In place of calculations or measurements, all entries below give a machine-learned model's estimate of what the named method would yield. Some random noise has been added.

The ML-predicted r2SCAN+rVV10 data give the relaxed adhesion energy (work per area to split the interface, minimized over which surface keeps the impurity) for Ir(111) bonded to Pd2Si(11-21) (Fe2P type) with 13.2 N atoms per square nanometre in between (remark: this method has passed no lab check, and failed one on pairs that react) as about 1.2 J m-2.
For an interstitial Ag atom located at the Si(001)/PtIn2 (relaxed from COD 9009697) boundary (remark: an idealized interface), ML-predicted r2SCAN gives the best-site segregation energy (interface minus semiconductor interior) as -2.4 eV.
For a B–Li defect pair (B_Ge–Li_Ge) in germanium, we find the ML-predicted HSE06 pairing energy (neutral pair from neutral constituents, positive if bound) to be 0.66 eV.
Result for the Li_Ge–S_Ge pair in diamond-cubic germanium (Fd-3m), ML-predicted HSE06 level, association energy for neutral defects (energy released on pairing): 2.24 eV.
For the work of adhesion (energy per area to part the interface into relaxed surfaces, leaving the impurity where the energy is lower) of the Rh(111)/Li3PO4(110) (lithiophosphate type) interface after the addition of 2.6 atoms of H per square nanometre (remark: not checked against measurements), ML-predicted r2SCAN yields about 0.38 J m-2.
With exchange and correlation described by ML-predicted r2SCAN, the relaxed adhesion energy (work per area to split the interface, minimized over which surface keeps the impurity) for an overlayer of Ir(111) on Al-terminated Ti3AlC2(0001) (312 MAX type) with C impurities at 1.4e15 cm⁻² at the buried interface (remark: not checked against measurements) is 1.59 J m-2.
The total binding energy for a vacancy with three Bi and one N on neighbouring lattice sites in Si-I (remark: all defects neutral), according to ML-predicted HSE06, is about 7.6 eV.
For the segregation energy (dopant energy at the best interface site minus that inside the semiconductor) for the Au/Ge(111) interface with the N interstitial (remark: an idealized interface), the ML-predicted r2SCAN value is -0.62 eV.
The complex binding energy (> 0 is attractive) for neutral pair from neutral constituents that ML-predicted HSE06 assigns to a pair made of a silicon-for-germanium substitution and the scandium interstitial in α-quartz GeO₂ (P3₁21) is about 1.1 eV.
The table lists the ML-predicted HSE06 total complex binding energy (summed formation energies of the neutral constituents minus that of the neutral cluster) for a dopant-vacancy complex of composition AsSeV in diamond cubic Si (Fd-3m) as 4.50 eV.
